To the reader: each result here is what a machine-learned model estimates the named functional would give, not a calculation or measurement. Some random noise has been added.

In this work, the neutral-pair binding energy for the nearest-neighbour configuration of an extra Li atom between lattice sites and Zr on the Ge sublattice in Ge at the ML-estimated HSE06 level is 0.87 eV.
Q: What is the ML-estimated HSE06 incremental binding energy (separate cluster and interstitial minus the combined complex, all neutral) for one Li atom in an interstitial position added to a single InV defect in germanium? A: 1.3 eV.
Estimated pairing energy (isolated neutral defects minus neutral pair, positive if bound) for the 1NN complex of the Cr_i defect with Ca on the Ge sublattice in Ge (Fd-3m) (ML-estimated HSE06): 2.18 eV.
Modelling the Ni_i defect and the Se-on-Si substitution side by side in SiGe (F-43m) (remark: all defects neutral) with ML-estimated HSE06, one finds that the pair binding energy is about 0.2 eV.
The short answer is that the ML-estimated HSE06 pair binding energy for an interstitial Na atom adjacent to one Sb atom in place of a host Ge atom in SiGe, ordered as zinc blende (the real alloy is random) (remark: all defects neutral) is -0.1 eV.
In the case of the defect in Ge made by adding an interstitial Co atom to a complex of one vacancy and three Mg on adjoining lattice sites (remark: all defects neutral), the interstitial-to-cluster binding energy from ML-estimated HSE06 is 2.2 eV.
The ML-estimated HSE06 value of the trapping energy (energy released when the neutral cluster binds one more neutral interstitial) for the complex formed when an extra Hf atom between lattice sites joins a monovacancy with three Mg substituted in its first shell in germanium is 2.6 eV.
Density functional theory with ML-estimated HSE06 puts the binding energy (separated minus paired, all defects neutral) for Zn substituting for Ge adjacent to substitutional Se in germanium at 2.3 eV.
Here the pair binding energy (energy of the isolated neutral defects minus that of the neutral pair) for a defect pair in SiGe (F-43m) with In on the Si sublattice next to a single Zn interstitial is given by ML-estimated HSE06 as 1.63 eV.
